Within ML-r²SCAN, Sc4AgAl3 in P4/mmm is found to have a plasma energy ħω_p of 3.1 eV.

Within ML-RPBE, a ScMn$_{3}$B$_{2}$(11$\bar{2}$2) slab in P6/mmm is found to have a ΔE_S (RPBE) of -2.6 eV.

Within an ML model of a learned potential, amorphous Te-Sb-Tl-Se (20 at.% Sb, 16 at.% Tl and 15 at.% Se, balance Te) is found to have a ρ$_{mass}$ of 5.8 g/cm³.

Within ML-r²SCAN, a Ca$_{2}$Ir$_{7}$Al$_{12}$(10$\bar{1}$0) slab in P$\bar{6}$ is found to have an electron work function of 3.9 eV.